# Approximate values from a learned model (not calculations)

We ran ML-r²SCAN+rVV10 with HSE06 band edges on P_S in Ba3TiS5 (I4/mcm, No. 140) (in the growth that favours it most) (remark: further charges may be stable) and found that its formation energy at the VBM for charge state +1 is 0.88 eV.
We ran ML-r²SCAN+rVV10 with HSE06 band edges on V_N in HgN2 (C2/c, No. 15) (in the growth that favours it most) (remark: further charges may be stable) and found that its formation energy at the VBM for charge state +1 is 0.43 eV.
We ran ML-r²SCAN+rVV10 with HSE06 band edges on Si_Ga in CdGaSbSe (R3m, No. 160) (in the growth that favours it most) (remark: further charges may be stable) and found that its formation energy at the VBM for charge state +1 is 0.03 eV.
We ran ML-r²SCAN with HSE06 band edges on H_i in scheelite-type zirconium orthogermanate (in the growth that favours it most) (remark: further charges may be stable) and found that its formation energy at the VBM for charge state +1 is -1.86 eV.
When Sn on Bi's site in Bi2(SeO3)3 (P21/c) (in the growth that favours it most) is calculated with ML-r²SCAN with HSE06 band edges (remark: further charges may be stable), the formation energy at the VBM for charge state +1 is -0.63 eV.
When V_P in scandium(III) phosphate (ScPO4) (I41/amd, No. 141) (in the growth that favours it most) is calculated with ML-r²SCAN with HSE06 band edges (remark: further charges may be stable), the formation energy at the VBM for charge state +1 is 4.45 eV.
When C_K in KCdSb (P4/nmm, No. 129) (in the growth that favours it most) is calculated with ML-r²SCAN+rVV10 with HSE06 band edges (remark: further charges may be stable), the formation energy at the VBM for charge state +1 is 3.65 eV.
We ran ML-r²SCAN+rVV10 with HSE06 band edges on Sn_As in arsenious sulfide (As2S3) (P-1, No. 2) (in the growth that favours it most) (remark: further charges may be stable) and found that its formation energy at the VBM for charge state +1 is 0.88 eV.
We ran ML-r²SCAN+rVV10 with HSE06 band edges on Dy_Cd in MgBaCd2Se4 (I-42m, No. 121) (in the growth that favours it most) (remark: further charges may be stable) and found that its formation energy at the VBM for charge state +1 is -0.50 eV.
When Sr_Ag in Ag2HfGeO5 (Pna21, No. 33) (in the growth that favours it most) is calculated with ML-r²SCAN with HSE06 band edges (remark: further charges may be stable), the formation energy at the VBM for charge state +1 is -0.71 eV.
When N on P's site in FeP4 (P21/c) (in the growth that favours it most) is calculated with ML-r²SCAN with HSE06 band edges (remark: further charges may be stable), the formation energy at the VBM for charge state +1 is 1.33 eV.
We ran ML-r²SCAN with HSE06 band edges on Ce_Ga in ordered In0.5Ga1.5O3 (P-1, No. 2) (in the growth that favours it most) (remark: further charges may be stable) and found that its formation energy at the VBM for charge state +1 is -1.32 eV.
When Se on As's site in InAs (P-6m2) (in the growth that favours it most) is calculated with ML-r²SCAN with HSE06 band edges (remark: further charges may be stable), the formation energy at the VBM for charge state +1 is -0.37 eV.
When N_S in BaSnS3 (Pnma, No. 62) (in the growth that favours it most) is calculated with ML-r²SCAN+rVV10 with HSE06 band edges (remark: further charges may be stable), the formation energy at the VBM for charge state +1 is 2.61 eV.
When H_i in ordered Mg0.5Cd0.5GeAs2 (I-4, No. 82) (in the growth that favours it most) is calculated with ML-r²SCAN+rVV10 with HSE06 band edges (remark: further charges may be stable), the formation energy at the VBM for charge state +1 is 0.95 eV.
We ran ML-r²SCAN with HSE06 band edges on V_Pb in KPbB5O9 (P21/c, No. 14) (in the growth that favours it most) (remark: further charges may be stable) and found that its formation energy at the VBM for charge state +1 is 2.68 eV.
We ran ML-r²SCAN with HSE06 band edges on Sn_O in germanium(IV) oxide (GeO2) (I-42d, No. 122) (in the growth that favours it most) (remark: further charges may be stable) and found that its formation energy at the VBM for charge state +1 is 0.30 eV.
When Li on Cd's site in Cd4TeSe3 (Pmm2) (in the growth that favours it most) is calculated with ML-r²SCAN+rVV10 with HSE06 band edges (remark: further charges may be stable), the formation energy at the VBM for charge state +1 is 1.42 eV.
When Ca_i in Ca3Te2S (P-3m1, No. 164) (in the growth that favours it most) is calculated with ML-r²SCAN with HSE06 band edges (remark: further charges may be stable), the formation energy at the VBM for charge state +1 is 1.61 eV.
When H_i in Si2(CN2)N2 (Aea2, No. 41) (in the growth that favours it most) is calculated with ML-r²SCAN with HSE06 band edges (remark: further charges may be stable), the formation energy at the VBM for charge state +1 is -0.84 eV.
When Ca_Sr in ordered SrSe0.5Te0.5 (P-4m2, No. 115) (in the growth that favours it most) is calculated with ML-r²SCAN+rVV10 with HSE06 band edges (remark: further charges may be stable), the formation energy at the VBM for charge state +1 is 0.27 eV.
When Tb on Ra's site in RaSi7N10 (Pc) (in the growth that favours it most) is calculated with ML-r²SCAN with HSE06 band edges (remark: further charges may be stable), the formation energy at the VBM for charge state +1 is -1.04 eV.
When Al_i in LiCaAl3N4 (I41/a, No. 88) (in the growth that favours it most) is calculated with ML-r²SCAN with HSE06 band edges (remark: further charges may be stable), the formation energy at the VBM for charge state +1 is 2.59 eV.
We ran ML-r²SCAN+rVV10 with HSE06 band edges on Sb on Ga's site in InGa3SbAs3 (P1) (in the growth that favours it most) (remark: further charges may be stable) and found that its formation energy at the VBM for charge state +1 is 1.10 eV.